- K₂(HF₂)F (space group Pm, no. 6): ML-r²SCAN+rVV10 estimated Eg^dir (with SOC) 7.48 eV